A fitted model's guesses (not simulated directly).

ML-r²SCAN+U run on NaCa3MgFeSi4O14 (space group P1) finished: αV/3 at 300 K = 9.7 ppm/°C
ML-HSE06+SOC run on GaSb₀.₈₁₂₅P₀.₁₈₇₅/Al₀.₂₅Ga₀.₇₅As₀.₅₆₂₅P₀.₄₃₇₅ heterojunction, strained to GaAs (001) (remark: this method failed a lab check) finished: barrier height for electrons going from GaP₀.₁₈₇₅Sb₀.₈₁₂₅ to Al₀.₂₅Ga₀.₇₅As₀.₅₆₂₅P₀.₄₃₇₅ = 0.07 eV
an ML model of the study of adsorption in HSE06+D4 (starting from r²SCAN's structures) run on AuFe40IrTe32 (space group Pm), (001) surface finished: E_ads of CO (HSE06+D4) = -0.90 eV
ML-DFT (r2SCAN) run on Y₃Ti₅Re₂₁As₉Ru₆ (space group R3m) finished: B0 = 246 GPa
ML-DFT (r2SCAN) run on Mg₆Rh₅Cu (space group Immm) finished: bare plasma frequency ωpl = 5.26 eV
ML-DFT (r2SCAN) run on YZr₂Ga₂(201) slab (space group P4/mbm) finished: work function Φ = 3.85 eV
ML-DFT (r2SCAN) run on NaBe₂AlS₄ (space group C2/m), temperature: 300 finished: isotope-pure κph at T = 300 K, averaged over directions (BTE, r2SCAN) = 4.8 W m⁻¹ K⁻¹
ML-DFT (r2SCAN) run on BeZn₈Cd₄Te₃Se₁₀ (space group C2) finished: predicted E_gap = 1.58 eV